Estimated by a model fitted to DFT

wurtzite gallium(III) nitride in No. 186, bromine–boron defect pair (Br_N–B_Ga)
functional: ML-HSE06 hybrid DFT
E_b (energy released on pairing) for neutral defects: 1.29 eV

h-BN in P63/mmc, P on B's site next to interstitial Fe
functional: ML-predicted HSE06 hybrid DFT
E_b (energy released on pairing) for neutral defects: 2.14 eV

α-aluminium oxide, iron–carbon defect pair (Fe_Al–C_Al)
functional: surrogate HSE06 hybrid DFT
E_b (energy released on pairing) for (C_Al-Fe_Al)•• from C_Al• + Fe_Al•: 0.58 eV

zinc-blende CdTe in F-43m, C on Te's site next to O on Te's site
functional: estimated HSE06 hybrid DFT
E_b (energy released on pairing) for (C_Te-O_Te)× from C_Te× + O_Te×: 0.26 eV

molybdenite (molybdenum(IV) sulfide) in No. 194, lithium–iron defect pair (Li_i–Fe_Mo)
functional: estimated HSE06 hybrid DFT
E_b (energy released on pairing) for (Fe_Mo-Li_i)• from Fe_Mo× + Li_i•: -0.05 eV

indium gallium zinc oxide (InGaZnO4) in No. 10, sodium–vacancy defect pair (Na_i–Vac_Ga), an ordered alloy
functional: ML-predicted HSE06 hybrid DFT
E_b (energy released on pairing) for (Vac_Ga-Na_i)• from Vac_Ga× + Na_i•: 0.82 eV

tetragonal germanium oxide, nickel–carbon defect pair (Ni_i–C_O)
functional: ML-HSE06 hybrid DFT
E_b (energy released on pairing) for (C_O-Ni_i)• from C_O× + Ni_i•: 1.57 eV

wurtzite aluminium nitride, niobium–calcium defect pair (Nb_Al–Ca_Al)
functional: ML-estimated HSE06 hybrid DFT
E_b (energy released on pairing) for (Ca_Al-Nb_Al)• from Ca_Al′ + Nb_Al••: 1.25 eV

c-elemental silicon, sodium–phosphorus defect pair (Na_i–P_Si)
functional: ML-estimated HSE06 hybrid DFT
E_b (energy released on pairing) for neutral defects: 0.07 eV

cubic boron monoarsenide, vacancy–arsenic defect pair (Vac_As–As_B)
functional: ML-predicted HSE06 hybrid DFT
E_b (energy released on pairing) for neutral defects: 3.38 eV

monoclinic zirconium oxide in No. 14, chlorine–niobium defect pair (Cl_i–Nb_Zr)
functional: ML-predicted HSE06 hybrid DFT
E_b (energy released on pairing) for (Nb_Zr-Cl_i)′ from Nb_Zr× + Cl_i′: 0.37 eV

3C-carborundum, lithium–vacancy defect pair (Li_i–Vac_C)
functional: ML-estimated HSE06 hybrid DFT
E_b (energy released on pairing) for (Vac_C-Li_i)••• from Vac_C•• + Li_i•: -0.37 eV

rutile stannic oxide in No. 136, fluorine–barium defect pair (F_O–Ba_Sn)
functional: ML-predicted HSE06 hybrid DFT
E_b (energy released on pairing) for (Ba_Sn-F_O)× from Ba_Sn′ + F_O•: 1.34 eV

B4 zinc(II) oxide, titanium–germanium defect pair (Ti_Zn–Ge_Zn)
functional: ML-estimated HSE06 hybrid DFT
E_b (energy released on pairing) for Fermi level in the middle of the gap: -1.66 eV

β-Ga2O3 in C2/m, Mo on Ga's site next to S on O's site
functional: ML-predicted HSE06 hybrid DFT
E_b (energy released on pairing) for (Mo_Ga-S_O)••• from Mo_Ga••• + S_O×: -0.1 eV

CuAu-type InGaAs2, silicon–phosphorus defect pair (Si_In–P_As), an ordered alloy
functional: ML-HSE06 hybrid DFT
E_b (energy released on pairing) for neutral defects: -0.07 eV

hafnium zirconate (HfZrO4) in No. 7, yttrium–phosphorus defect pair (Y_Hf–P_Zr), an ordered alloy
functional: ML-estimated HSE06 hybrid DFT
E_b (energy released on pairing) for (P_Zr-Y_Hf)′′′′ from P_Zr′′′ + Y_Hf′: -0.12 eV

zinc-blende InP in F-43m, interstitial F next to interstitial F
functional: ML-estimated HSE06 hybrid DFT
E_b (energy released on pairing) for neutral defects: 1.29 eV

α-quartz SiO2 in P3221, interstitial F next to interstitial K
functional: ML-estimated HSE06 hybrid DFT
E_b (energy released on pairing) for (F_i-K_i)• from F_i× + K_i•: 0.4 eV

tetragonal strontium titanium oxide in No. 140, nitrogen–lithium defect pair (N_O–Li_Sr)
functional: ML-estimated HSE06 hybrid DFT
E_b (energy released on pairing) for (Li_Sr-N_O)• from Li_Sr′ + N_O••: 0.52 eV

2H-tungsten disulphide, zirconium–arsenic defect pair (Zr_W–As_S)
functional: ML-estimated HSE06 hybrid DFT
E_b (energy released on pairing) for (As_S-Zr_W)′′′ from As_S′ + Zr_W′′: -1.24 eV

cubic diamond (carbon), cobalt–aluminum defect pair (Co_i–Al_C)
functional: surrogate HSE06 hybrid DFT
E_b (energy released on pairing) for neutral defects: 4.65 eV

monoclinic hafnium dioxide, carbon–beryllium defect pair (C_Hf–Be_Hf)
functional: ML-predicted HSE06 hybrid DFT
E_b (energy released on pairing) for neutral defects: 1.53 eV

cubic gallium(III) antimonide, fluorine–carbon defect pair (F_i–C_i)
functional: estimated HSE06 hybrid DFT
E_b (energy released on pairing) for (C_i-F_i)′ from C_i× + F_i′: 0.59 eV

diamond-cubic germanium in No. 227, iron–arsenic defect pair (Fe_i–As_Ge)
functional: ML-estimated HSE06 hybrid DFT
E_b (energy released on pairing) for Fermi level in the middle of the gap: -0.06 eV

hexagonal lanthanum(III) oxide in No. 164, oxygen–phosphorus defect pair (O_i–P_O)
functional: ML-estimated HSE06 hybrid DFT
E_b (energy released on pairing) for (P_O-O_i)••••• from P_O••••• + O_i×: 3.21 eV

fluorite calcium difluoride, hydrogen–silicon defect pair (H_i–Si_F)
functional: estimated HSE06 hybrid DFT
E_b (energy released on pairing) for (Si_F-H_i)′ from Si_F′ + H_i×: 3.17 eV

cubic Y2O3 in Ia-3, Ga on Y's site next to Hf on Y's site
functional: surrogate HSE06 hybrid DFT
E_b (energy released on pairing) for (Ga_Y-Hf_Y)•• from Ga_Y• + Hf_Y•: 0 eV

rhombohedral lanthanum aluminum oxide in No. 167, carbon–silver defect pair (C_O–Ag_Al)
functional: ML-predicted HSE06 hybrid DFT
E_b (energy released on pairing) for (Ag_Al-C_O)•••• from Ag_Al′′ + C_O••••••: 3.51 eV

β-trisilicon tetranitride, niobium–lanthanum defect pair (Nb_Si–La_Si)
functional: surrogate HSE06 hybrid DFT
E_b (energy released on pairing) for (La_Si-Nb_Si)• from La_Si× + Nb_Si•: 0.55 eV

zincblende gallium(III) arsenide, fluorine–copper defect pair (F_i–Cu_Ga)
functional: surrogate HSE06 hybrid DFT
E_b (energy released on pairing) for neutral defects: 0.73 eV

B1 magnesia, defect pair of a vanadium interstitial defect and a substitutional lithium impurity at the magnesium site
functional: ML-estimated HSE06 hybrid DFT
E_b (energy released on pairing) for (Li_Mg-vanadium_i)× from Li_Mg′ + vanadium_i•: 0.9 eV